amorphous Nb$_{0.52}$Sn$_{0.4}$Ga$_{0.08}$O$_{2.22}$; ML-r2SCAN with HSE06's shift (remark: a learned potential made the glass; this method failed a lab check); refractive index at 633 nm 2.087
amorphous Zr$_{0.38}$W$_{0.32}$La$_{0.3}$O$_{2.17}$; ML-r2SCAN with HSE06's shift (remark: a learned potential made the glass; this method failed a lab check); refractive index at 633 nm 2.058
amorphous Li$_{0.56}$Zr$_{0.44}$O$_{1.16}$; ML-r2SCAN with HSE06's shift (remark: a learned potential made the glass; this method failed a lab check); refractive index at 633 nm 1.976
amorphous Ta$_{0.75}$Pb$_{0.25}$O$_{2.125}$; ML-r2SCAN with HSE06's shift (remark: a learned potential made the glass; this method failed a lab check); refractive index at 633 nm 2.142
amorphous HfZrSiO$_{x}$N$_{y}$ (Hf:Zr:Si = 58:36:6, O:N = 82:18); ML-r2SCAN with HSE06's shift (remark: a learned potential made the glass; this method failed a lab check); refractive index at 633 nm 2.247
amorphous La$_{0.32}$Ti$_{0.29}$Bi$_{0.2}$Si$_{0.19}$O$_{1.74}$; ML-r2SCAN with HSE06's shift (remark: a learned potential made the glass; this method failed a lab check); refractive index at 633 nm 2.103
amorphous Si52B25Al23 oxide; ML-r2SCAN with HSE06's shift (remark: a learned potential made the glass; this method failed a lab check); refractive index at 633 nm 1.488
amorphous SiBO$_{x}$N$_{y}$ (Si:B = 54:46, O:N = 42:58); ML-r2SCAN with HSE06's shift (remark: a learned potential made the glass; this method failed a lab check); refractive index at 633 nm 1.756
amorphous SiAlCaO$_{x}$N$_{y}$ (Si:Al:Ca = 53:26:21, O:N = 49:51); ML-r2SCAN with HSE06's shift (remark: a learned potential made the glass; this method failed a lab check); refractive index at 633 nm 1.839
amorphous Al59Mo37Ti4 oxide; ML-r2SCAN with HSE06's shift (remark: a learned potential made the glass; this method failed a lab check); refractive index at 633 nm 1.853
amorphous Hf69Si16Bi15 oxide; ML-r2SCAN with HSE06's shift (remark: a learned potential made the glass; this method failed a lab check); refractive index at 633 nm 2.059
amorphous Mo88B12 oxynitride with 54% N; ML-r2SCAN with HSE06's shift (remark: a learned potential made the glass; this method failed a lab check); refractive index at 633 nm 2.521